Properties predicted by machine learning for possibly hypothetical materials

Calculations on PbS (110) [Fm-3m]/Sr3P2O8 (0001) [R-3m] with ML-r2SCAN+rVV10 yield an interfacial dipole shift of 1.62 eV.
With ML-DFT (r2SCAN), we obtain for Sr6TiAlTeSe12 (space group P-4) an E_ZPE of 24.4 meV/atom.
Calculations on ZnTaN2 (space group Pmmn) with ML-DFT (r2SCAN) yield a position of the reflectivity dip of 512 nm.
With ML-r2SCAN+rVV10 shifted to the HSE06 gap, we obtain for U6TeSI6Cl8 (space group I-42m) an estimated absorption threshold measured from the band-gap energy of 0.020 eV.